La3PtPd in Pnma was studied in ML-r²SCAN, where its reflectivity at the dip equals 32.1 %.